Estimates, from a fitted model

Columns: ML-estimated volume per atom [Å³ per atom]; ML-estimated T_m [K]; ML-estimated modulus of rigidity [GPa]; ML-estimated formation enthalpy [eV/atom]
tetragonal RbNb3Pb2O10 (P4/mmm) 14.6 1500 49.8 -2.44
Y1.94Zn0.06Ru2O7 11.8 2000 82 -2.49
NaLiMoH2Se5 23 640 6.8 -0.55
HoNbSi 19.9 2200 60 -0.70
orthorhombic TmIrC2 (Amm2) 12.8 2100 92 -0.48
Ba2YP3H14O12 11.5 760 15.0 -1.75
GdPtLa2 30 1300 17.5 -0.69
Sr2DyN2Cl 20 1700 42.3 -1.69
LiO2Ru 9.4 1500 57 -1.51
LaTiSi 23 1900 39.2 -0.66
OPt2 13.8 1500 44.7 -0.12
Mn3O 11.9 1600 69 -0.83
NaSi3RhO8 12.3 1400 38.6 -2.60
BaY2Se4 28 1800 27.6 -2.25
K6SMo4O18 (P-1) 16.4 920 13.9 -2.13
Si3PbS7 23 1100 16.7 -0.76